To the reader: each result here is what a machine-learned model estimates the named functional would give, not a calculation or measurement. Some random noise has been added.

The segregation energy (negative when the best interface site is more stable than a site inside the semiconductor) that ML-predicted r2SCAN assigns to a single Cr interstitial at the plane of contact between ErSi and Ge(001) (remark: an idealized interface) is -2.01 eV.
The table lists the ML-predicted HSE06 pairwise binding energy for the first-neighbour pair formed by one Ag atom in place of a host Mg atom and Sr at a site normally held by Mg in rock-salt MgO (remark: all defects neutral) as 1.1 eV.
For the relaxed film-substrate work of separation of Pd(111) on ZrO2(111) (baddeleyite structure) with C at an areal density of 11.1 nm^-2 between them (remark: this method failed a lab check: a work of adhesion's change between two substrates), ML-predicted r2SCAN+rVV10 yields 0.93 J/m2.
According to ML-predicted r2SCAN, the film-substrate work of separation (including relaxation, with the impurity remaining on the surface where it is more stable) for the Al(111)/B-ended aluminium diboride-type HfB2(0001) interface with C at 1/3 monolayer coverage (remark: not checked against measurements) equals 2.3 J/m2.
The ML-predicted r2SCAN data give the interfacial work of separation (both surfaces relaxed, impurity retained by the one that binds it more strongly) for Ag(111) on InTaO4(010) (wolframite structure) with Cl at 10.0 atoms per nm² where the two meet (remark: not checked against measurements) as 0.14 J/m².
What does ML-predicted r2SCAN give for the work of separation after relaxation of a film of Be(0001) on YB2(10-11) (aluminium diboride structure) with S impurities at 1.4e15 cm⁻² at the interface (remark: not checked against measurements)? 2.2 J/m².
The ML-predicted r2SCAN+rVV10 result for the impurity-modified work of separation of W(110)/Fe2P-type Pd2Si(10-11) with 2.3e14 S atoms per square centimetre between film and substrate (remark: this method has passed no lab check, and failed one on pairs that react) is 2.58 J/m².
For the energy of segregation (dopant at the optimal interface site minus dopant in the semiconductor) for the Hf interstitial at the interface that SiGe(001) forms with V3Si (A15) (remark: an idealized interface), the ML-predicted r2SCAN value is -2.98 eV.
Property: interface segregation energy; system: one Li atom in an interstitial position at the interface of Si(001) with an overlayer of TaPt2 (relaxed from COD 1523693) (remark: an idealized interface); ML-predicted r2SCAN value: -1.0 eV.
For the neutral-state binding energy for the nearest-neighbour configuration of a single Au adatom and Zr occupying one W site in monolayer WS2, the ML-predicted HSE06 value is about 1.3 eV.
The ML-predicted HSE06 value of the incremental interstitial binding energy for the complex formed when the Al interstitial joins a vacant site bordered by four Mg in substitutional positions in germanium (remark: all defects neutral) is about 3.6 eV.
The ML-predicted r2SCAN functional places the dopant segregation energy for the Co interstitial at the buried interface of Hf (hcp)-covered Si(001) (remark: an idealized interface) at about -2.7 eV.
Using ML-predicted r2SCAN, we find that the segregation energy (energy change on moving the dopant from inside the semiconductor to its most stable interface site) for the Zn_i defect where ZrAg meets Si(001) (remark: an idealized interface) is about -3.2 eV.
Here the relaxed film-substrate work of separation for Al(001) deposited over F at 6.4 atoms per nm² on Al-ended aluminium diboride-type AlB2(0001) (remark: not checked against measurements) is given by ML-predicted r2SCAN as 0.9 J/m2.
This section concerns an extra Ag atom between lattice sites at the interface that Ge(001) forms with Ti5Ge3 (remark: an idealized interface), whose best-site segregation energy (interface minus semiconductor interior) in ML-predicted r2SCAN is -2.44 eV.
With the ML-predicted r2SCAN functional, the work of adhesion (energy per area to part the interface into relaxed surfaces, leaving the impurity where the energy is lower) for the Al(111)-on-C49-type TiSi2(010) interface carrying Cl at an areal density of 4.8 nm^-2 (remark: not checked against measurements) works out to about 0.41 J/m2.
The pairing energy (isolated neutral defects minus neutral pair, positive if bound) obtained with ML-predicted HSE06 for the 1NN complex of Hf at an interstitial site with one Nb atom in an interstitial position in AlAs is 1.5 eV.
